{"compound": "CdSe/GaSb (substrate: GaSb(001))", "method": "ML-HSE06+SOC", "remark": "this method failed a lab check", "band offset VBM(CdSe) − VBM(GaSb) [eV]": -1.42}
{"compound": "AlSb/In0.9375Ga0.0625As on GaSb(110)", "method": "ML-HSE06+SOC", "remark": "this method failed a lab check", "band offset VBM(AlSb) − VBM(In0.9375Ga0.0625As) [eV]": 0.22}
{"compound": "Zn0.6875Mg0.3125S0.625Te0.375/InAsP (P fraction 0.375) (substrate: InP(001))", "method": "ML-HSE06+SOC", "remark": "this method failed a lab check", "band offset VBM(Zn0.6875Mg0.3125S0.625Te0.375) − VBM(InAs0.625P0.375) [eV]": -0.50}
{"compound": "Al0.25Ga0.75P0.1875Sb0.8125/InAsP (P fraction 0.5) (substrate: In0.125Al0.875Sb(001))", "method": "ML-HSE06+SOC", "remark": "this method failed a lab check", "band offset VBM(Al0.25Ga0.75P0.1875Sb0.8125) − VBM(InAs0.5P0.5) [eV]": 0.49}
{"compound": "AlAsP (P fraction 0.625)/InAlP (In fraction 0.3125) (substrate: In0.375Ga0.625As(001))", "method": "ML-HSE06+SOC", "remark": "this method failed a lab check", "band offset VBM(AlAs0.375P0.625) − VBM(In0.3125Al0.6875P) [eV]": 0.05}
{"compound": "InAs/In0.5Ga0.5As0.875P0.125 (substrate: InP(001))", "method": "ML-HSE06+SOC", "remark": "this method failed a lab check", "band offset VBM(InAs) − VBM(In0.5Ga0.5As0.875P0.125) [eV]": 0.17}
{"compound": "AlGaAs (Al fraction 0.125)/InGaP (In fraction 0.5625) (substrate: InP(001))", "method": "ML-HSE06+SOC", "remark": "this method failed a lab check", "band offset VBM(Al0.125Ga0.875As) − VBM(In0.5625Ga0.4375P) [eV]": 0.38}
{"compound": "In0.25Ga0.75As/In0.5Al0.5As0.875Sb0.125 on GaAs(001)", "method": "ML-HSE06+SOC", "remark": "this method failed a lab check", "band offset VBM(In0.25Ga0.75As) − VBM(In0.5Al0.5As0.875Sb0.125) [eV]": -0.04}
{"compound": "Si0.03125Ge0.96875/In0.4375Al0.4375Ga0.125P on Ge(110)", "method": "ML-HSE06+SOC", "remark": "this method failed a lab check", "band offset VBM(Si0.03125Ge0.96875) − VBM(In0.4375Al0.4375Ga0.125P) [eV]": 1.30}
{"compound": "InGaSb (In fraction 0.5)/In0.125Al0.375Ga0.5Sb (substrate: GaSb(001))", "method": "ML-HSE06+SOC", "remark": "this method failed a lab check", "band offset VBM(In0.5Ga0.5Sb) − VBM(In0.125Al0.375Ga0.5Sb) [eV]": 0.27}
{"compound": "InGaAs (In fraction 0.3125)/InGaP (In fraction 0.1875) (substrate: Al0.0625Ga0.9375As(110))", "method": "ML-HSE06+SOC", "remark": "this method failed a lab check", "band offset VBM(In0.3125Ga0.6875As) − VBM(In0.1875Ga0.8125P) [eV]": 0.56}
{"compound": "ZnCdSe (Zn fraction 0.875)/InAlP (In fraction 0.3125) (substrate: Zn0.875Cd0.125Se(001))", "method": "ML-HSE06+SOC", "remark": "this method failed a lab check", "band offset VBM(Zn0.875Cd0.125Se) − VBM(In0.3125Al0.6875P) [eV]": -0.17}
{"compound": "AlGaN (Al fraction 0.25)/In0.125Al0.375Ga0.5N (substrate: Al0.5Ga0.5N(0001))", "method": "ML-HSE06+SOC", "remark": "this method failed a lab check", "band offset VBM(Al0.25Ga0.75N) − VBM(In0.125Al0.375Ga0.5N) [eV]": -0.12}
{"compound": "In0.5Al0.5As/Ge on InP(110)", "method": "ML-HSE06+SOC", "remark": "this method failed a lab check", "band offset VBM(In0.5Al0.5As) − VBM(Ge) [eV]": -0.93}
{"compound": "InGaAs (In fraction 0.5625)/GaP (substrate: GaP(001))", "method": "ML-HSE06+SOC", "remark": "this method failed a lab check", "band offset VBM(In0.5625Ga0.4375As) − VBM(GaP) [eV]": 0.91}
{"compound": "Ge/In0.875Al0.125As0.1875P0.8125 on InP(001)", "method": "ML-HSE06+SOC", "remark": "this method failed a lab check", "band offset VBM(Ge) − VBM(In0.875Al0.125As0.1875P0.8125) [eV]": 1.02}
{"compound": "ZnTe/In0.25Al0.1875Ga0.5625As (substrate: CdS0.5Se0.5(001))", "method": "ML-HSE06+SOC", "remark": "this method failed a lab check", "band offset VBM(ZnTe) − VBM(In0.25Al0.1875Ga0.5625As) [eV]": -0.04}
{"compound": "In0.25Ga0.75As0.25P0.75/AlAsP (P fraction 0.6875) (substrate: GaP(001))", "method": "ML-HSE06+SOC", "remark": "this method failed a lab check", "band offset VBM(In0.25Ga0.75As0.25P0.75) − VBM(AlAs0.3125P0.6875) [eV]": 0.64}
{"compound": "Al0.4375Ga0.5625As0.9375Sb0.0625/GaAs (substrate: GaAs(110))", "method": "ML-HSE06+SOC", "remark": "this method failed a lab check", "band offset VBM(Al0.4375Ga0.5625As0.9375Sb0.0625) − VBM(GaAs) [eV]": -0.11}
{"compound": "InGaAs (In fraction 0.875)/AlAsSb (Sb fraction 0.625) (substrate: InP(110))", "method": "ML-HSE06+SOC", "remark": "this method failed a lab check", "band offset VBM(In0.875Ga0.125As) − VBM(AlAs0.375Sb0.625) [eV]": 0.00}
{"compound": "SiGe (Ge fraction 0.46875)/SiGe (Ge fraction 0.21875) (substrate: Si0.40625Ge0.59375(001))", "method": "ML-HSE06+SOC", "remark": "this method failed a lab check", "band offset VBM(Si0.53125Ge0.46875) − VBM(Si0.78125Ge0.21875) [eV]": 0.13}
{"compound": "In0.875Ga0.125As0.625P0.375/AlGaAs (Al fraction 0.9375) (substrate: Al0.75Ga0.25As(001))", "method": "ML-HSE06+SOC", "remark": "this method failed a lab check", "band offset VBM(In0.875Ga0.125As0.625P0.375) − VBM(Al0.9375Ga0.0625As) [eV]": 0.61}
{"compound": "InP/ZnTe on InAs0.6875P0.3125(001)", "method": "ML-HSE06+SOC", "remark": "this method failed a lab check", "band offset VBM(InP) − VBM(ZnTe) [eV]": -0.29}
{"compound": "ZnCdTe (Zn fraction 0.1875)/MgTe (substrate: Zn0.375Cd0.625Te(001))", "method": "ML-HSE06+SOC", "remark": "this method failed a lab check", "band offset VBM(Zn0.1875Cd0.8125Te) − VBM(MgTe) [eV]": 0.76}